Approximate values from a learned model for materials that may not exist (not first-principles results).

When a-SiO2/(Ac,Nb)Ox/a-HfO2 (Ac:Nb = 50:50 in the interlayer) is calculated with ML-DFT (r2SCAN) (remark: a learned potential made the glass; this method failed a lab check; the HfO2 is largely crystalline), the threshold shift is -0.388 V.
When orthorhombic KB4C2N3 in Amm2 is calculated with ML-DFT (r2SCAN), the predicted band gap is 1.80 eV.
We ran ML-r²SCAN with HSE06 band edges on F on Se's site in GaGeAsSe in R3m (in the growth that favours it most) (remark: further charges may be stable) and found that its formation energy with Fermi level in mid gap is 1.51 eV.
When orthorhombic Rb2PbSiO4 in Pmmn is calculated with ML-hybrid DFT (HSE06), the predicted band gap is 4.41 eV.
We ran ML-DFT (r2SCAN) on Ga0.63La0.22Mg0.15O1.43 glass (remark: a learned potential made the glass) and found that its formation energy is -2.64 eV/atom.
When trigonal EuSi6WO16 in P-3m1 is calculated with ML-DFT (r2SCAN), the formation energy is -2.92 eV/atom.
We ran ML-DFT (r2SCAN) on the Ta(Ni) alloy at 500 K and found that its free energy of segregation to grain boundaries is -1.30 eV.
We ran ML-r²SCAN+rVV10 with HSE06 band edges on Imm2 Cu2SnTe3(010) on F-43m BeS(110) (remark: this method failed a lab check) and found that its electron barrier is 1.65 eV.
When CoSn3 in P21/m is calculated with ML-DFT (r2SCAN), the bulk modulus is 62 GPa.
We ran ML-HSE06 with spin-orbit coupling where it matters, averaged at 300 K, over all directions on orthorhombic ZnAl2P2S in Imm2 and found that its mean hole mass in HSE06 is 0.59 mₑ.
When monoclinic In2GaF5 in C2/c is calculated with ML-r²SCAN+rVV10, the hole mass is 1.32 m_e.
When Si0.625Ge0.375/Al0.4375Ga0.5625As on a (001) Si0.625Ge0.375 substrate is calculated with ML-HSE06 + spin-orbit coupling (remark: this method failed a lab check), the electron barrier from the first layer into the second is 0.37 eV.